Rough figures, taken from calculations and perturbed at random

With approximate DFT-HSE06, we obtain for a pair made of interstitial lithium and substitutional sulfur on the oxygen site in β-gallium oxide (space group C2/m) (remark: S_O–Li_i(+5) may not be converged; S_O(+4) may not be converged; the host may rearrange around S_O(+4)) an E_bind ((S_O-Li_i)^{•••••} formed from S_O^{••••} + Li_i^{•}, > 0 is attractive) of -1.27 eV.

With approximate DFT-HSE06, we obtain for a pair made of substitutional molybdenum on the indium site and substitutional fluorine on the oxygen site in bixbyite indium oxide a (3+/4+) charge transition level below the CBM of 1.62 eV.